Neural-network predictions for materials that may not exist:

## CuMg2AlSe4 (I-42m), interstitial C atom (C_i)
an ML model of the study of a defect (r2SCAN, against HSE06's band edges) results
remark: further charges may be stable
formation energy of the defect with the Fermi level at mid-gap, under growth conditions that favour it: 4.65 eV